These notes report only estimates from a machine-learned model of what the named methods would give, not calculations or measurements. Some random noise has been added.

Estimated film-substrate work of separation (including relaxation, with the impurity remaining on the surface where it is more stable) for tetragonal zirconia-type HfO2(001) coated with TiAl(101), with 5.2e14 Mn atoms per square centimetre at the boundary (remark: this method failed a lab check: a work of adhesion's change between two substrates) (ML-r2SCAN+rVV10): 2.08 J/m².
Next is Pt at an interstitial site attached to a complex of one vacancy and one C on adjoining lattice sites in Si, where ML-HSE06 puts the interstitial binding energy (relative to the existing neutral cluster and a distant neutral interstitial, positive if bound) at 5.2 eV.
Applied to an interstitial Ru atom next to a single Ta interstitial in germanium, ML-HSE06 gives the pair binding energy (energy of the isolated neutral defects minus that of the neutral pair) as 2.0 eV.
According to ML-HSE06, the pair binding energy (energy of the isolated neutral defects minus that of the neutral pair) for the 1NN complex of As occupying one C site with the B interstitial in SiC (P63mc) equals 0.4 eV.
For reference, the ML-HSE06 incremental interstitial binding energy for Si (Fd-3m) containing interstitial Co attached to a vacant site bordered by two Te in substitutional positions (remark: all defects neutral) is about 2.3 eV.
